ML estimates for materials that may not exist (not first-principles results)

| compound | space group | system | theory | remark | result |
|---|---|---|---|---|---|
| FePd₂Ag(100) surface | P4/nmm | - | ML-r2SCAN | - | work function φ 4.39 eV |
| amorphous Ni84Ti16 oxide | - | - | ML-r2SCAN | a learned potential made the glass | zero-frequency dielectric constant 14.9 |
| P6₃/mmc Co (10-10)/P-3m1 BaMg₂Bi₂ (0001) | - | - | ML-r²SCAN+rVV10 with HSE06 band edges | this method failed a lab check | Schottky barrier height for electrons 0.31 eV |
| CaScZnSn | F-43m | Sn and Zn on each other's sites, charge: 0 | ML-r2SCAN | - | antisite pair formation energy (nearby sites) 0.20 eV |
| Mg₄ZnO₅ | C2/m | carriers: both | ML-HSE06 with spin-orbit coupling where it matters, over all directions | - | average electron effective mass 0.35 mₑ |
| a-Ge₀.₉₂Ti₀.₀₈Ox | - | - | ML-r²SCAN with HSE06's shift | a learned potential made the glass; this method failed a lab check | estimated optical band gap (Tauc) 5.00 eV |
| WMo₃Se₈ | P-6m2 | - | ML-r²SCAN and r²SCAN+rVV10 | - | low-frequency dielectric constant 12.7 |
| Al₀.₄₃₇₅Ga₀.₅₆₂₅As₀.₅₆₂₅P₀.₄₃₇₅–GaAs heterointerface, strained to GaAs (001) | - | - | ML-HSE06 + spin-orbit coupling | this method failed a lab check | VBO (Al₀.₄₃₇₅Ga₀.₅₆₂₅As₀.₅₆₂₅P₀.₄₃₇₅ relative to GaAs) -0.39 eV |